Estimates, from a fitted model

# ML-estimated direct gap [electron-volts]; ML-estimated thermal conductivity κ [W/(m K)]
Tl₂As₂SeS₃: 1.73 0.64
orthorhombic LiNdZnSe₃ (space group Cmcm): 2.44 1.23
RbSnP: 1.14 1.82
MnTlW2O8: 2.55 1.48
Ag₂Y₂GeS₆: 2.62 0.83
SrB18As5: 3.03 24.0
GaH₇B₃S₂: 5.48 2.86
Ba2NbBiS6: 1.56 0.54
Tl3CrIn2Se3S3: 1.55 0.475
RbErCl₄: 6.88 1.05
terbium(III) selenide: 1.33 1.36
Cu₀.₇Li₀.₃Cl: 3.48 0.64
VNa₃Se₄: 1.52 0.84
Pr₂W₄O₁₅: 4.56 1.77
K₂BeCl₄: 7.71 1.30
BaDy₂S₄: 2.81 1.54
RbPb2Cl5: 4.98 0.472
Al₂Zn₂Cr₄O₁₁: 3.84 5.5
HoSrTlS₃: 2.99 1.11
SrZn2InAs3: 0.87 1.55
InSiAgS₄: 3.27 0.84
Ca0.6Sr0.4IrO3: 0.40 2.89
Rb₂P₂Pt: 1.39 1.24